{"formula": "PdBi3", "sg": "Pnma", "xc": "ML-r²SCAN+rVV10", "Pugh ratio (K/G)": 3.6}
{"formula": "LaYMg3Zn2Sn", "sg": "P63/mmc", "xc": "ML-r²SCAN", "Pugh ratio (K/G)": 1.4}
{"formula": "Cs2Se", "sg": "Pnma", "xc": "ML-r²SCAN+rVV10", "Pugh ratio (K/G)": 2.5}
{"formula": "ZrIrPd2", "sg": "P4/mmm", "xc": "ML-r²SCAN", "Pugh ratio (K/G)": 2.2}
{"formula": "CsYO2", "sg": "C2/c", "xc": "ML-r²SCAN", "Pugh ratio (K/G)": 2.4}
{"formula": "La3Ag2Al", "sg": "P4/mmm", "xc": "ML-r²SCAN", "Pugh ratio (K/G)": 2.7}
{"formula": "AuSr3IrO6", "sg": "C2/c", "xc": "ML-r²SCAN", "Pugh ratio (K/G)": 2.2}
{"formula": "YCdTiO4", "sg": "Imma", "xc": "ML-r²SCAN", "Pugh ratio (K/G)": 3.2}
{"formula": "ZnMoO4", "sg": "P21/c", "xc": "ML-r²SCAN", "Pugh ratio (K/G)": 2.2}
{"formula": "BaCaGeAu2Se3S3", "sg": "P1", "xc": "ML-r²SCAN+rVV10", "Pugh ratio (K/G)": 2.8}
{"formula": "Li2TeRhF10", "sg": "R3", "xc": "ML-r²SCAN+rVV10", "Pugh ratio (K/G)": 1.4}
{"formula": "La2CoRhC", "sg": "P4/mmm", "xc": "ML-r²SCAN", "Pugh ratio (K/G)": 2.7}